Machine-learning estimates for real and hypothetical materials (not calculations).

ML-r2SCAN predicts that Cs3KFeCrO8 (P3m1, trigonal) has a mean linear thermal expansion at 300 K of 25 ppm/K.
ML-r2SCAN+rVV10 predicts that BaGeS2 (Pmc2_1, orthorhombic) has a formation energy of -1.4 eV/atom.
ML-r2SCAN predicts that MgMnSe2 (P-3m1) has a hole mass of 0.8 m_e.
ML-r2SCAN gives VSi2 on 3C-SiC(110) an interface energy of 2.9 J/m².
ML-r2SCAN with HSE06 band edges predicts that AlGaN2(0001) with a TaS2 overlayer (remark: this method failed a lab check) has an electron barrier of 1.0 eV.
ML-r2SCAN+U predicts that NiVAsO6 (Pm) has a hole mass of 4 m_e.
ML-HSE06 predicts that AsH4CdF3 (Pnma, orthorhombic) has an electronic permittivity of 2.6.
ML-r2SCAN gives the aluminum cobalt boride AlCo4B (P6/mmm, hexagonal) a shear modulus of 83 GPa.
ML-r2SCAN predicts that CdPtO2(OH)2 (C2/m, monoclinic) has a hole mass of 2.1 m_e.
ML-r2SCAN predicts that the (102) face of ordered Al1.5Ga0.5O3 (P2/m, monoclinic) has an ionization potential of 7.4 eV.
ML-r2SCAN+rVV10 with HSE06 band edges gives single-layer GaS in contact with As(01-12) (remark: this method failed a lab check) an electron barrier of 0.9 eV.
ML-HSE06 predicts that Ca3CoMnO6 (R-3c) (remark: without LO-TO splitting) has a highest zone-center phonon of 666 cm-1.
ML-HSE06 gives ZnVO(SO3)2 (Pmm2, orthorhombic) an electronic permittivity of 3.1.
ML-r2SCAN+rVV10 predicts that PH7ClF3 (P1) has a shear modulus of 4.2 GPa.
ML-r2SCAN+rVV10 with HSE06 band edges gives I4/mmm Ca2ZnN2(001) on F-43m GaAs(110) a valence offset (film less substrate) of 0.6 eV.
ML-r2SCAN+rVV10 gives C20H18N2O2S2 (P-1, triclinic) a hole mass of 7 m_e.